Estimates, from a fitted model

For each compound: ML-estimated fundamental gap [eV]; ML-estimated optical dielectric constant
Cs0.5Rb0.5GaS2, 3.77 3.89
Si0.06Ge0.94, 0.78 15.6
LuSeBr, 3.17 4.75
Sr0.96La0.04SnO3, 4.44 3.82
Ga0.3In0.9P0.7As0.1, 0.99 12.0
Sn0.51Ba3Bi2.49Se8, 0.76 11.0
Sr0.9Hg0.1Te, 2.68 6.0
K9B3As2Se12, 2.23 4.08
SrLu2Se4, 2.32 6.2
CsCdH3, 3.84 3.66
YAg4AsSe5, 1.25 9.1
NaFe(WS4)2 (P2/c), 1.28 8.2
Ga2Ge2O7, 4.93 3.20
GdSI, 3.56 5.00
Rb3AsSe4 (I-42m), 2.04 3.97
Co2Nb2O7 (C2/m), 2.39 4.68
Ba8Al2TaO14 (C2/m), 4.22 3.70
GaPSe4, 2.36 6.4
ZnS0.99Se0.01O4 (Pmn2_1), 6.55 2.79
Rb2SnI4Br2 (Fm-3m), 1.50 4.17
Mn0.96Cd0.04H15N6Cl5, 3.56 2.83
CaMnZr2O6, 3.18 4.29
Y(InS2)3, 1.27 7.4
Cs2Na0.85Li0.15ScI6, 3.03 3.62